Calculated results with some random noise added

monoclinic HfO2, interstitial H atom in the first coordination shell of a single Ti atom replacing Hf / approximate HSE06 / ε(0/-2) − E_V 4.47 eV